# Neural-network predictions for possibly hypothetical materials

Calculations on CsPdBi (P2_1/m) with ML-rev-vdW-DF2 yield an estimated band gap E_g of 0.0 eV.